Estimates from a network trained on simulations for possibly hypothetical materials (not first-principles results):

Calculations on Ta3Ag9Te8Se4 [Cm] with ML-HSE06 yield an estimated band gap Eg of 1.76 eV.
Calculations on KBaInP₂ [C2/m, #12] with ML-HSE06 yield an estimated band gap Eg of 1.48 eV.